# Values estimated by a neural network for known or invented materials (not calculations)

Ba7Na9Mn2As3O21 [C2/m, no. 12] by ML-r2SCAN -> high-frequency dielectric constant 3.44
VN on CdSe(000-1) by ML-r2SCAN -> interfacial energy 0.47 J/m2
rubidium tetrachloroplatinate [P4/mmm, no. 123], Cl_i migration, ion charge: -1, path: the easiest by ML-HSE06 on a learned potential's paths -> E_mig 0.75 eV
LiAl2 [I4/mmm], (112) surface by ML-r2SCAN -> S adsorption energy (r2SCAN) -2.09 eV
RbScW2O8 [P2/c], (011) surface by ML-r2SCAN+rVV10 -> ionization potential 6.88 eV
PbMgV2O8 [C2/m, no. 12], interstitial vanadium diffusion, ion charge: 2, path: the easiest by ML-HSE06 on a learned potential's paths -> E_mig 1.60 eV
NaInMo2O8 [C2/c, no. 15] by ML-r2SCAN -> average electron effective mass 3.3 m_e
TeSe5 [C2, no. 5], substitutional F impurity at the Se site by ML-DD-RSH-CAM (remark: further charges may be stable) -> trap level E_t − E_v (+1/0) 0.44 eV